| crystal | symmetry | functional | estimated band gap [eV] |
|---|---|---|---|
| As$_{2}$O$_{8}$U | P$\bar{1}$ | ML-r²SCAN+rVV10 | 2.6 |